Estimates, from a fitted model

ML-estimated bulk modulus [GPa]
Al0.27Ga0.73HSe2: 30.3
K2S0.02Se0.98Br6: 16.8
Co4H2O9Si2: 101
As2Ge3P4Zn3: 76
F4Na2Zn: 52
AlCu2Fe: 131
C2/m CaErSb2Rh: 74
RuSiTm: 143
Cs2Cu3N24: 15.2
Pm-3m RbZnH3: 20.2
Ag5CsS3: 39.2
PdRu: 239
Sm1.6Bi0.4Ir2O7: 192
C3Li: 59
NiSb2Si: 94
BiSe3: 27.6
F12MgSb2: 22.0
ORe2: 340
CaCu2F7Na: 56
BiNaO6Si2: 63
tetragonal Os3P (I-4, No. 82): 335
B2HfPd3Se3Te5: 36.8
CuS4W: 31.2
P63mc Sr3FeO4: 98
Br16Cd7: 20.1
AlB2Co2: 201
Co8.48Ni0.52O8: 182
CsO3P: 23.6
AgS2Tl: 45.5
CCe: 88
Ag10RbS7Y: 52
CoFe4Ga5: 160